A fitted model's guesses for real and hypothetical materials

1. rhombohedral BaCaGe2In4 [No. 166]: ML-r²SCAN reflectance (dip in reflectance) 55.5 %
2. orthorhombic BaMgSn2Zr [No. 38]: ML-r²SCAN reflectance (dip in reflectance) 42.6 %